| Formula | Symmetry | System | Functional | Remark | Result |
|---|---|---|---|---|---|
| I4/mmm WSi2(101) on Pnma YF3(010) | - | - | ML-r2SCAN+rVV10 with HSE06 band edges | this method failed a lab check | electron barrier 4.02 eV |
| non-crystalline lead aluminum zirconium oxide (Pb<sub>0.82</sub>Al<sub>0.1</sub>Zr<sub>0.08</sub>O<sub>1.13</sub>) | - | - | ML-r2SCAN+rVV10 | a learned potential made the glass | Young's modulus 35.2 GPa |
| Sc<sub>4</sub>Se<sub>4</sub>S | I4/m, tetragonal | - | ML-HSE06 hybrid DFT | - | predicted band gap 0.00 eV |
| Ga<sub>0.5625</sub>In<sub>0.4375</sub>P/GaSb<sub>0.3125</sub>P<sub>0.6875</sub> interface (substrate: AlAs<sub>0.6875</sub>P<sub>0.3125</sub>(001)) | - | - | ML-HSE06+SOC | this method failed a lab check | hole barrier from the first layer into the second -0.69 eV |
| cubic GaSb(100) covered by cubic NaH(100) | - | - | ML-r2SCAN+rVV10 with HSE06 band edges | - | valence offset (film less substrate) -2.79 eV |
| NaCa<sub>2</sub>GeN<sub>3</sub> | P2<sub>1</sub>/c, monoclinic | - | ML-r2SCAN meta-GGA | - | static dielectric constant 14.6 |
| tetragonal Ta<sub>2</sub>Ni(211)/tetragonal Ta<sub>2</sub>Ni(101) | - | - | ML-r2SCAN+rVV10 | this method failed a lab check | work of separation 5.83 J/m² |
| ScGe contact to AlGaAs<sub>2</sub>(001) | - | - | ML-r2SCAN with HSE06 band edges | this method failed a lab check | electron barrier 0.65 eV |
| β-Al<sub>0.25</sub>In<sub>0.25</sub>Ga<sub>1.5</sub>O<sub>3</sub>/β-AlGaO<sub>3</sub> interface (substrate: β-Al<sub>1.25</sub>In<sub>0.5</sub>Ga<sub>0.25</sub>O<sub>3</sub>(010)) | - | - | an ML model of a dielectric-dependent hybrid+SOC | this method failed a lab check | electron barrier from the first layer into the second 1.07 eV |
| WNiO<sub>4</sub> | Imma, orthorhombic | T/K = 300 | ML-r2SCAN+rVV10 | - | isotopically pure lattice thermal conductivity 7.9 W/(m K) |
| HgNi<sub>7</sub>C<sub>32</sub>O<sub>32</sub> | R3, rhombohedral | T/K = 300 | ML-r2SCAN+rVV10 | - | isotopically pure lattice thermal conductivity 1.17 W/(m K) |
| InAs/a-Mg<sub>0.6</sub>Hf<sub>0.4</sub>O<sub>1.4</sub> interface | - | - | ML-r2SCAN with hybrid band edges | a learned potential made the glass; this method failed a lab check | electron barrier 3.34 eV |
| VCrCu2O4 | I4/mcm | interstitial O | ML-r2SCAN with HSE06 band edges | further charges may be stable | transition level above valence band (0/-1) 1.18 eV |
| Rb<sub>3</sub>Ni<sub>2</sub>F<sub>7</sub> | I4/mmm, tetragonal | T/K = 300 | ML-r2SCAN+U | - | isotopically pure lattice thermal conductivity 2.89 W/(m K) |
| Fr2LiRh3F12 | R-3m | - | ML-r2SCAN0 | - | formation energy -2.35 eV per atom |
| Pt3Mg on amorphous Al2O3 with 4.5 O/nm² between them | - | - | ML-r2SCAN meta-GGA | a learned potential made the glass; this method failed a lab check | effective work function 5.42 eV |
| Nb<sub>2</sub>Al<sub>2</sub>Cr<sub>3</sub>Fe<sub>3</sub>Sn<sub>2</sub> | P4mm, tetragonal | - | ML-r2SCAN meta-GGA | - | phonon-limited resistivity at 300 K 79 μΩ cm |
| Mg<sub>6</sub>NiGe | Pm-3, cubic | - | ML-r2SCAN meta-GGA | - | plasma frequency 3.74 eV |
| ZnSc<sub>2</sub>CrO<sub>6</sub> | Pmc2<sub>1</sub>, orthorhombic | (110) facet | an ML model of the study of adsorption in HSE06 (starting from r2SCAN's structures) | - | adsorption energy of F by HSE06 0.24 eV |
| non-crystalline silicon scandium oxide (Sc/(Si+Sc) = 0.41) | - | - | ML-HSE06 hybrid DFT | a learned potential made the glass | predicted gap with tail states 5.59 eV |
| Si<sub>3</sub>Ag<sub>35</sub>Ge<sub>2</sub> | Ccc2, orthorhombic | - | ML-DFT (PBEsol) | - | shear modulus 29.5 GPa |
| K<sub>2</sub>CuVSe<sub>2</sub>S<sub>2</sub> | C2/c, monoclinic | temperature: 300 | ML-r2SCAN+rVV10 | - | mean lattice thermal conductivity with one isotope of each element at 300 K by the Boltzmann equation in r2SCAN 0.66 W/(m K) |
| Sr2Pd6Ge | Fm-3m | - | ML-r2SCAN meta-GGA | - | bulk modulus 102 GPa |
| Ti<sub>11</sub>Tl<sub>2</sub>Cd<sub>7</sub>O<sub>30</sub> | C2/m, monoclinic | - | ML-HSE06 hybrid DFT | - | electronic permittivity 4.59 |